Machine-learning estimates, not calculations

ML-HSE06 run on bixbyite In2O3, W at a site normally held by In and a single C atom replacing In on neighbouring sites (remark: shallow levels aren't counted) finished: transition level above valence band (+4/+3) = 2.25 eV
ML-predicted HSE06 run on cubic diamond (C), interstitial Co atom next to I substituting for C (remark: shallow levels aren't counted) finished: transition level above valence band (+2/+1) = 2.13 eV
ML-estimated HSE06 run on monoclinic HfO2, Be on Hf's site next to interstitial Li (remark: shallow levels aren't counted) finished: transition level above valence band (+1/-1) = 1.14 eV
ML-HSE06 run on β-Ga2O3 (C2/m), Ag on Ga's site next to Li on Ga's site (remark: shallow levels aren't counted) finished: ε(-1/-2) − E_V = 2.07 eV
surrogate HSE06 run on α-GaN, Li at a Ga site paired with Sb substituting for Ga (remark: shallow levels aren't counted) finished: +1/0 charge-state transition energy above the VBM = 0.49 eV
ML-predicted HSE06 run on α-quartz GeO2, 1NN complex of the Sr-on-Ge substitution with substitutional Si on the Ge site (remark: shallow levels aren't counted) finished: +1/0 charge-state transition energy above the VBM = 1.16 eV
ML-HSE06 run on theta-Al2O3, Mo at an Al site next to interstitial Cu (remark: shallow levels aren't counted) finished: thermodynamic +1/0 level above the valence band = 4.83 eV
ML-HSE06 run on 4H-SiC (P63mc), B on Si's site next to Ge on C's site (remark: shallow levels aren't counted) finished: 0/-1 level relative to the VBM = 1.21 eV